{"compound": "K2C(BO3)2", "space_group": "R-3m", "method": "ML-r²SCAN", "effective mass of electrons [m₀]": 0.7}
{"compound": "rhombohedral CaSnF6(01-12) on wolframite-type ZnWO4(010)", "method": "ML-r²SCAN+rVV10", "remark": "this method failed a lab check", "interface separation energy [J/m^2]": 0.6}
{"compound": "trigonal GaPO4(10-10)/cubic AlAs(110) heterostructure", "method": "ML-r²SCAN+rVV10 with HSE06 band edges", "valence band lineup (film measured from the substrate) [eV]": -4.6}
{"compound": "TaRh3 on a β-Ga2O3(100) substrate", "method": "ML-r²SCAN with HSE06 band edges", "remark": "this method failed a lab check", "n-type Schottky barrier height [eV]": 0.6}
{"compound": "Ti10Ta5C12", "space_group": "P31m", "system": "Ta/C site exchange, charge: 0", "method": "ML-r²SCAN", "energy cost of swapping two nearby atoms [eV]": 9.0}
{"compound": "a-SiTaMgOx (Si:Ta:Mg = 80:11:9)", "method": "ML-r²SCAN", "remark": "a learned potential made the glass", "estimated bandgap with tail states [eV]": 3.9}
{"compound": "Tl2MgRuO6", "space_group": "P2_1/c", "system": "Mg/Ru site exchange, charge: 0", "method": "ML-r²SCAN+U", "energy cost of swapping two nearby atoms [eV]": 0.8}
{"compound": "ordered InAs0.5P0.5", "space_group": "P-4m2", "system": "Se_P", "method": "ML-r²SCAN+rVV10 with HSE06 band edges", "remark": "further charges may be stable", "(+/0) defect level above the top of the valence band [eV]": 0.9}
{"compound": "SrPtUO6", "space_group": "P312", "method": "ML-r²SCAN+U and HSE06", "static relative permittivity": 12}
{"compound": "U2Ti", "space_group": "P-62m", "method": "ML-r²SCAN", "ρ(300 K) [μΩ-cm]": 67}
{"compound": "(10-11) Ti2CBi2 surface", "space_group": "R-3m", "method": "ML-PBEsol", "work function φ [eV]": 4.2}
{"compound": "LaOF", "space_group": "R-3m", "system": "Mg_La, in the growth that favours it most", "method": "ML-r²SCAN with HSE06 band edges", "remark": "further charges may be stable", "E_form (EF at midgap) [eV]": 1.1}
{"compound": "ScAl4FePd2", "space_group": "P4/mmm", "method": "ML-r²SCAN", "estimated E_gap [eV]": 0.0}
{"compound": "RhGe2", "space_group": "Pnnm", "system": "migration of the germanium interstitial, path: the easiest", "method": "ML-r²SCAN on a learned potential's paths", "Em [eV]": 0.3}
{"compound": "Sr3Ta6Si4O26", "space_group": "P-62m", "system": "Al_Si", "method": "ML-HSE06", "remark": "further charges may be stable", "(0/−) defect level above the top of the valence band [eV]": 0.9}
{"compound": "Ga6ThTe8", "space_group": "P6_3/mmc", "system": "V_Th×, Th-rich", "method": "ML-r²SCAN+rVV10", "E_form [eV]": 5.3}
{"compound": "Mo with B in solid solution (550 K)", "method": "ML-r²SCAN", "segregation free energy at grain boundaries (ΔF_seg) [eV]": -3.0}
{"compound": "(11-3) Ca3Hf6Sn3Ge6S28 surface", "space_group": "P1", "system": "from the bulk band edges", "method": "ML-HSE06", "ionization energy [eV]": 5.9}
{"compound": "(110) LaIr4H4 surface", "space_group": "P4_2/n", "method": "ML-r²SCAN", "work function φ [eV]": 3.3}
{"compound": "Ga4Ge3", "space_group": "I4/mmm", "system": "(213) surface", "method": "ML-r²SCAN", "surface formation energy [J/m^2]": 0.6}
{"compound": "Al8B23Bi", "space_group": "P4/mmm", "method": "ML-r²SCAN", "bulk elastic modulus [GPa]": 167}
{"compound": "interface of Zn0.4375Cd0.5625Se with Ge0.96875Sn0.03125, pseudomorphic on GaAs(001)", "method": "ML-HSE06 + spin-orbit coupling", "remark": "this method failed a lab check", "valence band lineup (first layer measured from the second layer) [eV]": -1.3}
{"compound": "Y2Ga2Sn3", "space_group": "C2/m", "method": "ML-r²SCAN, quasi-harmonic to first order", "average linear CTE at 300 K (r2SCAN) [ppm/°C]": 14}
{"compound": "Ti0.9In0.1O1.95/GaN stack", "method": "ML-r²SCAN with hybrid band edges", "remark": "a learned potential made the glass; this method failed a lab check", "electron tunneling barrier [eV]": 0.5}